Properties of the copper aluminum gallium telluride CuAl0.39Ga0.61Te2
ML-estimated energy gap: 1.4 electron volts
By comparison, the ML-estimated volume per atom of SrLi4Si6H6 is 14.23 Å³.